Output of a DFT surrogate for possibly hypothetical materials

| Formula | Symmetry | Theory | Hole mass [m_e] |
|---|---|---|---|
| strontium lanthanum chromium oxide SrLa₂Cr₂O₇ | C2/m | ML-r2SCAN+U | 6 |